# Estimates from a network trained on simulations for possibly hypothetical materials (not calculations)

Crystal; Symmetry; Method; Result
GaSbO3; P21/c; ML-HSE; enthalpy of formation -1.57 eV per atom
Al3Mg3Hf2Y3; P-3m1, #164; ML-r²SCAN; estimated energy band gap 0.00 eV